ML estimates for possibly hypothetical materials:

Sr₆AgTe₅ [C2/m, No. 12]
functional: ML-r²SCAN+rVV10
remark: probably metallic, and in good metals electrons carry most of the heat
minimum lattice thermal conductivity κ_min: 0.38 W/(m K)

Y₂Ag₃SbSe₆ [C2/m, No. 12]
functional: ML-r²SCAN+rVV10
minimum lattice thermal conductivity κ_min: 0.49 W/(m K)

CuIn₃Sb₂Se₂ [P4̄m2, No. 115]
functional: ML-r²SCAN+rVV10
remark: probably metallic, and in good metals electrons carry most of the heat
minimum lattice thermal conductivity κ_min: 0.44 W/(m K)

C₇H₁₄ClNPd₂Sn [P1̄, No. 2]
functional: ML-r²SCAN+rVV10
minimum lattice thermal conductivity κ_min: 0.67 W/(m K)

Au7Sb10I [P-62m]
functional: ML-DFT (r2SCAN)
minimum lattice thermal conductivity κ_min: 0.37 W/(m K)

LaAu₂InGa [C2/m, No. 12]
functional: ML-DFT (r2SCAN)
remark: probably metallic, and in good metals electrons carry most of the heat
minimum lattice thermal conductivity κ_min: 0.47 W/(m K)

Fe₁₅AgMg₄ [P4/mmm, No. 123]
functional: ML-DFT (r2SCAN)
remark: probably metallic, and in good metals electrons carry most of the heat
minimum lattice thermal conductivity κ_min: 1.0 W/(m K)

Li4Cr3UO14 [P-1]
functional: ML-DFT (r2SCAN)
minimum lattice thermal conductivity κ_min: 0.8 W/(m K)

Sr₃AsP [P2₁/c, No. 14]
functional: ML-r²SCAN+rVV10
minimum lattice thermal conductivity κ_min: 0.50 W/(m K)

Ca₃MgIn₂S₇ [R3, No. 146]
functional: ML-DFT (r2SCAN)
minimum lattice thermal conductivity κ_min: 0.67 W/(m K)

Ac₃Zn₄Cu₆Ir₃ [P6₃/mmc, No. 194]
functional: ML-DFT (r2SCAN)
remark: probably metallic, and in good metals electrons carry most of the heat
minimum lattice thermal conductivity κ_min: 0.63 W/(m K)

Ga₈BMoPt₅Rh₅ [P3m1, No. 156]
functional: ML-DFT (r2SCAN)
remark: probably metallic, and in good metals electrons carry most of the heat
minimum lattice thermal conductivity κ_min: 0.9 W/(m K)

Ti₉In₃Te₂ [P3̄m1, No. 164]
functional: ML-DFT (r2SCAN)
remark: probably metallic, and in good metals electrons carry most of the heat
minimum lattice thermal conductivity κ_min: 0.82 W/(m K)

NiRhO₄ [Cmmm, No. 65]
functional: ML-r²SCAN+U
minimum lattice thermal conductivity κ_min: 1.7 W/(m K)

Li4CrFe2SnO8 [P-1]
functional: ML-r²SCAN+U
minimum lattice thermal conductivity κ_min: 1.8 W/(m K)

Ba₃Au₂Zn₂P₄ [P3̄m1, No. 164]
functional: ML-DFT (r2SCAN)
remark: probably metallic, and in good metals electrons carry most of the heat
minimum lattice thermal conductivity κ_min: 0.59 W/(m K)

La₄Y₂₈Te₃Se₈S₂₁ [P1, No. 1]
functional: ML-DFT (r2SCAN)
remark: probably metallic, and in good metals electrons carry most of the heat
minimum lattice thermal conductivity κ_min: 0.74 W/(m K)

Sc₅Te₆ [C2/m, No. 12]
functional: ML-r²SCAN+rVV10
remark: probably metallic, and in good metals electrons carry most of the heat
minimum lattice thermal conductivity κ_min: 0.59 W/(m K)

Sc₂NiAuC [P4/mmm, No. 123]
functional: ML-DFT (r2SCAN)
remark: probably metallic, and in good metals electrons carry most of the heat
minimum lattice thermal conductivity κ_min: 1.0 W/(m K)

Y4Al7Ni12Au [P63/mmc]
functional: ML-DFT (r2SCAN)
remark: probably metallic, and in good metals electrons carry most of the heat
minimum lattice thermal conductivity κ_min: 1.1 W/(m K)

Y2O2S [P-3m1]
functional: ML-DFT (r2SCAN)
minimum lattice thermal conductivity κ_min: 1.2 W/(m K)

Ta₃Mn₁₂Be₂In [P3m1, No. 156]
functional: ML-DFT (r2SCAN)
remark: probably metallic, and in good metals electrons carry most of the heat
minimum lattice thermal conductivity κ_min: 1.1 W/(m K)

Au3MgMo [C2/m]
functional: ML-DFT (r2SCAN)
remark: probably metallic, and in good metals electrons carry most of the heat
minimum lattice thermal conductivity κ_min: 0.59 W/(m K)

InGaTe₃ [P2₁/c, No. 14]
functional: ML-r²SCAN+rVV10
minimum lattice thermal conductivity κ_min: 0.29 W/(m K)

Ru4Mg3Ti2 [C2/m]
functional: ML-DFT (r2SCAN)
remark: probably metallic, and in good metals electrons carry most of the heat
minimum lattice thermal conductivity κ_min: 1.0 W/(m K)

ScFeZn5 [P4/mmm]
functional: ML-DFT (r2SCAN)
remark: probably metallic, and in good metals electrons carry most of the heat
minimum lattice thermal conductivity κ_min: 0.9 W/(m K)

La₃YAs₄ [P4/mmm, No. 123]
functional: ML-DFT (r2SCAN)
remark: probably metallic, and in good metals electrons carry most of the heat
minimum lattice thermal conductivity κ_min: 0.61 W/(m K)

Pd₉IrZn₂ [P4/mmm, No. 123]
functional: ML-DFT (r2SCAN)
remark: probably metallic, and in good metals electrons carry most of the heat
minimum lattice thermal conductivity κ_min: 0.8 W/(m K)

BaSrMg₂Si₂S₄ [C222, No. 21]
functional: ML-DFT (r2SCAN)
minimum lattice thermal conductivity κ_min: 0.77 W/(m K)

BaCoSi₂O₆ [C2/c, No. 15]
functional: ML-r²SCAN+U
minimum lattice thermal conductivity κ_min: 1.3 W/(m K)

Sc8PtAg2 [C2/m]
functional: ML-DFT (r2SCAN)
remark: probably metallic, and in good metals electrons carry most of the heat
minimum lattice thermal conductivity κ_min: 0.72 W/(m K)

SrAgSi [I4̄m2, No. 119]
functional: ML-DFT (r2SCAN)
remark: probably metallic, and in good metals electrons carry most of the heat
minimum lattice thermal conductivity κ_min: 0.56 W/(m K)